Task: estimate the ML-r2SCAN+rVV10 result for Pmna PdP2O6(010) on R-3m CaCN2(01-12) (remark: this method failed a lab check).
Answer: work of separation 0.61 J/m²

Task: estimate the ML-r2SCAN+rVV10 result for Fm-3m NaCl(100) on P4/nmm SrHBr(001) (remark: this method failed a lab check).
Answer: work of separation 0.24 J/m²

Task: estimate the ML-r2SCAN+rVV10 result for HoRh (111) on top of cubic C (111), fit 4 (remark: this method failed a lab check).
Answer: work of separation 4.86 J/m²

Q: What does ML-r2SCAN+rVV10 give for Pnma YF3(010) on F-43m GaSb(111)B, fit 2 (remark: this method failed a lab check)?
A: The work of separation is 0.32 J/m².

Task: estimate the ML-r2SCAN+rVV10 result for GaP (110) on top of Sr2In2O5 (100) (remark: this method failed a lab check).
Answer: work of separation 1.93 J/m²

Task: estimate the ML-r2SCAN+rVV10 result for cubic CdSe (110) on top of ZnRh2O4 (100) (remark: this method failed a lab check).
Answer: work of separation 1.59 J/m²

Task: estimate the ML-r2SCAN+rVV10 result for Fm-3m NaBr(110) on P-3m1 BaMg2Sb2(0001) (remark: this method failed a lab check).
Answer: work of separation 0.50 J/m²

Task: estimate the ML-r2SCAN+rVV10 result for BaO (100) on top of In6S7 (100) (remark: this method failed a lab check).
Answer: work of separation 0.68 J/m²

Task: estimate the ML-r2SCAN+rVV10 result for P-6m2 MoP(10-11) on Cmce CoGe2(111) (remark: this method failed a lab check).
Answer: work of separation 2.96 J/m²

Task: estimate the ML-r2SCAN+rVV10 result for HfSiO4 (100) on top of Bi2Al4O9 (010) (remark: this method failed a lab check).
Answer: work of separation 0.62 J/m²

Q: What does ML-r2SCAN+rVV10 give for YSb (100) on top of Ca2Sn (100) (remark: this method failed a lab check)?
A: The work of separation is 0.84 J/m².

Task: estimate the ML-r2SCAN+rVV10 result for Ta3S2 (010) on top of HfSi2 (010) (remark: this method failed a lab check).
Answer: work of separation 1.50 J/m²

Q: What does ML-r2SCAN+rVV10 give for body-centered cubic W (110) on top of SiC (110) (F-43m) (remark: this method failed a lab check)?
A: The work of separation is 4.50 J/m².

Q: What does ML-r2SCAN+rVV10 give for RuO2 (110) on top of TiO2 (100) (P4_2/mnm) (remark: this method failed a lab check)?
A: The work of separation is 1.40 J/m².

Task: estimate the ML-r2SCAN+rVV10 result for Pd (100) on top of Ca3BN3 (110) (remark: this method failed a lab check).
Answer: work of separation 1.86 J/m²

Q: What does ML-r2SCAN+rVV10 give for InGaP2 (100) [zincblende (110)] on top of Cu (100), fit 4 (remark: this method failed a lab check)?
A: The work of separation is 1.99 J/m².

Q: What does ML-r2SCAN+rVV10 give for R3m InGaZnO4(11-20) on I-42d CdSnP2(110) (remark: this method failed a lab check)?
A: The work of separation is 1.11 J/m².

Q: What does ML-r2SCAN+rVV10 give for Fd-3m ZnAl2O4(111) on P63/mmc MgMoN2(0001) (remark: this method failed a lab check)?
A: The work of separation is 4.49 J/m².

Task: estimate the ML-r2SCAN+rVV10 result for P63/mmc Ti2AlN(0001) on P63/mmc WSe2(0001) (remark: this method failed a lab check).
Answer: work of separation 1.65 J/m²

Task: estimate the ML-r2SCAN+rVV10 result for ThP (100) on top of Ni (111) (remark: this method failed a lab check).
Answer: work of separation 2.77 J/m²

Task: estimate the ML-r2SCAN+rVV10 result for ε-GaSe (0001) on top of CuGaS2 (101) (remark: this method failed a lab check).
Answer: work of separation 0.21 J/m²

Task: estimate the ML-r2SCAN+rVV10 result for Fm-3m SrSe(100) on Cc Cu2GeSe3(010) (remark: this method failed a lab check).
Answer: work of separation 0.44 J/m²

Task: estimate the ML-r2SCAN+rVV10 result for Te2O5 (100) on top of CuAl (001) (remark: this method failed a lab check).
Answer: work of separation 3.50 J/m²

Task: estimate the ML-r2SCAN+rVV10 result for TiN (100) on top of Mg3Sb2 (10-11) (remark: this method failed a lab check).
Answer: work of separation 0.80 J/m²

Task: estimate the ML-r2SCAN+rVV10 result for CuTe (001) on top of KLuS2 (0001), fit 2 (remark: this method failed a lab check).
Answer: work of separation 0.31 J/m²

Q: What does ML-r2SCAN+rVV10 give for Rh (100) on top of Ba2MgWO6 (100) (remark: this method failed a lab check)?
A: The work of separation is 1.86 J/m².

Task: estimate the ML-r2SCAN+rVV10 result for Pd4S (001) on top of ZrC (100) (remark: this method failed a lab check).
Answer: work of separation 3.23 J/m²

Task: estimate the ML-r2SCAN+rVV10 result for tetragonal YSi2 (001) on top of cubic HfO2 (111) (remark: this method failed a lab check).
Answer: work of separation 0.76 J/m²

Q: What does ML-r2SCAN+rVV10 give for V3S (110) on top of InF3 (0001) (remark: this method failed a lab check)?
A: The work of separation is 1.99 J/m².

Task: estimate the ML-r2SCAN+rVV10 result for La2BiO2 (101) on top of PtGeSe (010) (remark: this method failed a lab check).
Answer: work of separation 1.01 J/m²

Task: estimate the ML-r2SCAN+rVV10 result for ScAl3 (111) on top of Ta (111) (remark: this method failed a lab check).
Answer: work of separation 3.40 J/m²

Q: What does ML-r2SCAN+rVV10 give for Fd-3m LiGa(100) on Fm-3m Rh(100) (remark: this method failed a lab check)?
A: The work of separation is 3.84 J/m².